Machine-learning estimates, not calculations

ML-estimated HSE06 gives Zn on Ge's site next to interstitial O in germanium (remark: shallow levels aren't counted) a transition level above valence band (-1/-2) of 0.1 eV. estimated HSE06 gives a nearest-neighbor pair of substitutional F on the C sublattice and substitutional Ag on the Si sublattice in 4H-SiC (remark: shallow levels aren't counted) a 0/-1 ionization level above the VBM of 1.98 eV. ML-HSE06 gives migration of interstitial Ar in Si2N2O [Cmc21] (orthorhombic, charge -2) a hopping barrier for long-range diffusion of 1.14 eV. ML-estimated HSE06 gives Cd on Si's site next to P on Zr's site in zircon, ZrSiO4 a complex binding energy for total charge 0 of 1.42 eV. ML-HSE06 gives the B_C-Cu_i pair in diamond (remark: shallow levels aren't counted) a 0/-1 level, VBM-referenced of 4.76 eV. ML-estimated HSE06 gives the Hf_Al-Mn_i complex in rhombohedral LaAlO3 (remark: shallow levels aren't counted) a +3/+2 level relative to the VBM of 2.49 eV. ML-predicted HSE06 predicts that the Ag_Zr-N_O complex in monoclinic ZrO2 [P21/c] has a binding energy (attraction positive) for Ag_Zr(-1) + N_O(-1) → Ag_Zr–N_O(-2) of 1.35 eV. estimated HSE06 predicts that As on O's site next to Ta on Ga's site in β-Ga2O3 has a binding energy of the -1 complex of 0.43 eV. ML-estimated HSE06 gives a Ca atom occupying a Mo site next to Li at a Mo site in bulk 2H-MoS2 a defect-pair binding energy for Ca_Mo(-1) + Li_Mo(0) → Ca_Mo–Li_Mo(-1) of 1.8 eV. estimated HSE06 predicts that a nearest-neighbor pair of a N vacancy and Mn in place of one Si atom in β-Si3N4 (remark: shallow levels aren't counted) has a E(-1/-2) − E_VBM of 3.68 eV. surrogate HSE06 gives C on the Zn site next to an extra, interstitial S atom in zinc-blende ZnS (remark: shallow levels aren't counted) a +2/0 level, VBM-referenced of 1.26 eV. surrogate HSE06 gives Ru interstitial [+3] in HfSiO4 [I41/amd] (zircon-type) a kinetic barrier to long-range diffusion of 1.43 eV. estimated HSE06 gives carbon on the oxygen site paired with an extra, interstitial lithium atom in alpha-quartz SiO2 a binding energy of the complex formed via C_O(-2) + Li_i(+1) → C_O–Li_i(-1) of 3.11 eV. ML-r2SCAN gives lanthanum migration by the interstitial mechanism in LiTaO3 [R3c] (rhombohedral, charge +3) an energy barrier for diffusion (excluding formation) of 2.78 eV. ML-estimated hybrid DFT (HSE06) predicts that interstitial vanadium next to Al replacing In in bixbyite diindium trioxide [#206] has an association energy for neutral pair from neutral constituents (energy cost of separating the pair) of 0.47 eV. estimated r2SCAN predicts that Co_int, q = +2 in θ-Al2O3 has a migration barrier of 0.5 eV.